Learned estimates of DFT results for real and hypothetical materials

| Crystal | Symmetry | Case | Theory | Remark | Result |
|---|---|---|---|---|---|
| Hg0.25Cd0.75S0.125Se0.875–Zn0.0625Cd0.9375Se heterointerface (substrate: ZnTe(001)) | - | - | ML-HSE06+SOC | this method failed a lab check | hole barrier from Hg0.25Cd0.75S0.125Se0.875 into Zn0.0625Cd0.9375Se 0.11 eV |
| Mg6Zr3Sn3Pd2 | Immm | (011) face | ML-r2SCAN | - | E_vac − EF 3.67 eV |
| a-(GeO2)0.39(ZnO)0.34(SiO2)0.27 | - | - | ML-r2SCAN+rVV10 | a learned potential made the glass | E-modulus 65 GPa |
| crystalline V3WN4 on amorphous HfSiO4 | - | - | ML-r2SCAN | a learned potential made the glass; this method failed a lab check | effective work function (EWF) 4.21 eV |
| I4/mcm copper dialuminide (101)/Im-3 iridium triarsenide (100) stack | - | - | ML-r2SCAN+rVV10 | this method failed a lab check | interfacial work of separation 2.05 J m-2 |
| magnesium chromate | I4_1/amd | - | ML-r2SCAN | - | lattice contribution to the thermal conductivity at room temperature (directional average, single isotope per element, r2SCAN + BTE) 2.94 W m-1 K-1 |
| Sc2Pd2Al | Immm | (001) face | ML-r2SCAN | - | surface energy per unit area 1.41 J m-2 |
| LiZnAlF6 | P-31c | - | ML-r2SCAN | - | predicted electronic band gap 6.79 eV |
| a-(La2O3)0.377(Ta2O5)0.262(HfO2)0.361 | - | - | ML-r2SCAN | a learned potential made the glass | static dielectric constant ε0 21.5 |
| Nb3Cu2Ag2 | Fmmm | (001) face | ML-r2SCAN | - | E_vac − EF 4.12 eV |
| La3CrWO6Se3 | P6_3/m | - | ML-r2SCAN | without LO-TO splitting | highest Γ-point phonon frequency 751 cm⁻¹ |
| U2Co3RhAs4 | P-4m2 | - | ML-r2SCAN | - | G 65 GPa |
| KYCdBr6 | P-31c | - | ML-r2SCAN+rVV10 | - | electron band mass 0.81 m0 |
| NbS2Br2 homobilayer (parent space group 12) | - | - | ML-r2SCAN+rVV10 | this method failed a lab check | work of adhesion 0.224 J m-2 |
| Fm-3m rhodium(111)/Fd-3m zinc gallate (100) stack | - | - | ML-r2SCAN+rVV10 with HSE06 band edges | this method failed a lab check | φBn 1.00 eV |
| Bi3Nb deposited on zirconia | - | - | ML-r2SCAN | a learned potential made the glass; this method failed a lab check | effective work function (EWF) 4.36 eV |